ML-r2SCAN+rVV10 with HSE06 band edges predicts that the Au (111)/BaHCl (001) interface (remark: this method failed a lab check) has a Schottky barrier to the conduction band of 2.65 eV.
ML-r2SCAN+rVV10 with HSE06 band edges gives the InTe (110)/Li2AgSb (110) interface (remark: this method failed a lab check) a Schottky barrier to the conduction band of 1.02 eV.
ML-r2SCAN+rVV10 with HSE06 band edges gives Fd-3m TiW(110) [bcc (110)] on F-43m SiSn(110) (remark: this method failed a lab check) a Schottky barrier to the conduction band of 0.49 eV.
ML-r2SCAN+rVV10 with HSE06 band edges predicts that P63/mmc Zr(0001) on I41/a ZrSiO4(001) (remark: this method failed a lab check) has a Schottky barrier to the conduction band of 1.12 eV.
ML-r2SCAN+rVV10 with HSE06 band edges gives the NiSi (001)/rhombohedral GeTe (11-20) interface (remark: this method failed a lab check) a Schottky barrier to the conduction band of 0.62 eV.
ML-r2SCAN+rVV10 with HSE06 band edges gives the Pd (100)/Ba2In2O5 (100) interface (remark: this method failed a lab check) a Schottky barrier to the conduction band of 1.38 eV.
ML-r2SCAN+rVV10 with HSE06 band edges predicts that the Pt (111)/LaCuOSe (101) interface (remark: this method failed a lab check) has a Schottky barrier to the conduction band of 2.01 eV.
ML-r2SCAN+rVV10 with HSE06 band edges gives the NiAl (110)/LiB3O5 (210) interface (remark: this method failed a lab check) a Schottky barrier to the conduction band of 3.25 eV.
ML-r2SCAN+rVV10 with HSE06 band edges predicts that the NdSe (100)/Ag3PS4 (110) interface (remark: this method failed a lab check; 4f levels left out) has a Schottky barrier to the conduction band of 0.36 eV.
ML-r2SCAN+rVV10 with HSE06 band edges predicts that the PtCoO2 (01-12)/BeTe (110) interface (remark: this method failed a lab check) has a Schottky barrier to the conduction band of 1.61 eV.
ML-r2SCAN+rVV10 with HSE06 band edges predicts that the Fe (111)/B (01-12) interface (remark: this method failed a lab check) has a Schottky barrier to the conduction band of 1.22 eV.
ML-r2SCAN+rVV10 with HSE06 band edges gives the Mo2C (010)/CdSiAs2 (110) interface (remark: this method failed a lab check) a Schottky barrier to the conduction band of 0.73 eV.
ML-r2SCAN+rVV10 with HSE06 band edges gives the TbAs (100)/InGaN2 (100) [wurtzite (11-20)] interface (remark: this method failed a lab check; 4f levels left out) a Schottky barrier to the conduction band of 0.13 eV.
ML-r2SCAN+rVV10 with HSE06 band edges gives the TaB2 (0001)/RuTe2 (100) interface (remark: this method failed a lab check) a Schottky barrier to the conduction band of -0.47 eV.
ML-r2SCAN+rVV10 with HSE06 band edges predicts that P-6m2 WC(10-10) on Pnma LaYO3(001), fit 3 (remark: this method failed a lab check) has a Schottky barrier to the conduction band of 3.11 eV.
ML-r2SCAN+rVV10 with HSE06 band edges predicts that the CoGe (110)/Si2N2O (100) interface (remark: this method failed a lab check) has a Schottky barrier to the conduction band of 4.17 eV.
ML-r2SCAN+rVV10 with HSE06 band edges predicts that the NbTe2 (20-1)/BaS (100) interface (remark: this method failed a lab check) has a Schottky barrier to the conduction band of 2.41 eV.
ML-r2SCAN+rVV10 with HSE06 band edges predicts that the Cu (111)/CuGaS2 (101) interface (remark: this method failed a lab check) has a Schottky barrier to the conduction band of 1.16 eV.
ML-r2SCAN+rVV10 with HSE06 band edges gives Fm-3m Au(110) on Pm-3m SrTiO3(110) (remark: this method failed a lab check) a Schottky barrier to the conduction band of 0.62 eV.
ML-r2SCAN+rVV10 with HSE06 band edges predicts that the Sb (0001)/CuGaTe2 (110) interface (remark: this method failed a lab check) has a Schottky barrier to the conduction band of 0.79 eV.
ML-r2SCAN+rVV10 with HSE06 band edges gives P-6m2 WC(10-11) on Ia-3 AgSbF6(110) (remark: this method failed a lab check) a Schottky barrier to the conduction band of 0.48 eV.
ML-r2SCAN+rVV10 with HSE06 band edges predicts that the PtSn2 (111)/AgInSe2 (110) interface (remark: this method failed a lab check) has a Schottky barrier to the conduction band of -0.01 eV.
ML-r2SCAN+rVV10 with HSE06 band edges gives the Ti5Si4 (001)/Cu2MgSiSe4 (010) interface (remark: this method failed a lab check) a Schottky barrier to the conduction band of 1.04 eV.
ML-r2SCAN+rVV10 with HSE06 band edges predicts that the LaMg2 (111)/CaI2 (0001) interface (remark: this method failed a lab check) has a Schottky barrier to the conduction band of 0.42 eV.
ML-r2SCAN+rVV10 with HSE06 band edges predicts that R-3m PtCoO2(0001) on Pmc21 ScAlN2(100) [wurtzite (11-20)] (remark: this method failed a lab check) has a Schottky barrier to the conduction band of 2.52 eV.
ML-r2SCAN+rVV10 with HSE06 band edges gives Pbcn V2C(111) on P21/c CaTiSiO5(100) (remark: this method failed a lab check) a Schottky barrier to the conduction band of 0.42 eV.
ML-r2SCAN+rVV10 with HSE06 band edges predicts that the TmMg (110)/NaN3 (11-20) interface (remark: this method failed a lab check; 4f levels left out) has a Schottky barrier to the conduction band of 1.11 eV.
ML-r2SCAN+rVV10 with HSE06 band edges predicts that the CoSi2 (111)/TiPtGe (110) interface (remark: this method failed a lab check) has a Schottky barrier to the conduction band of 0.85 eV.
ML-r2SCAN+rVV10 with HSE06 band edges gives the NbIr3 (110)/cubic BiO2 (110) interface (remark: this method failed a lab check) a Schottky barrier to the conduction band of -0.06 eV.
ML-r2SCAN+rVV10 with HSE06 band edges gives the FeNi3 (111)/BeTe (110) interface (remark: this method failed a lab check) a Schottky barrier to the conduction band of 1.18 eV.
ML-r2SCAN+rVV10 with HSE06 band edges gives the Ni2In3 (10-10)/BeAl2O4 (010) interface (remark: this method failed a lab check) a Schottky barrier to the conduction band of 3.64 eV.
ML-r2SCAN+rVV10 with HSE06 band edges predicts that the IrO2 (100)/ε-GaSe (0001) interface, coincidence cell 2 (remark: this method failed a lab check) has a Schottky barrier to the conduction band of 1.70 eV.